| formula | space group | system | functional | remark | defect formation energy at mid-gap under the most favorable growth conditions [eV] |
|---|---|---|---|---|---|
| Ba2Ta2O7 | Cmcm | interstitial Nb | an ML model of the study of a defect (r2SCAN, against HSE06's band edges) | further charges may be stable | -2.72 |
| NbS2Br2 | C2/m | Hf on Nb's site | an ML model of the study of a defect (r2SCAN+rVV10, against HSE06's band edges) | further charges may be stable | 0.41 |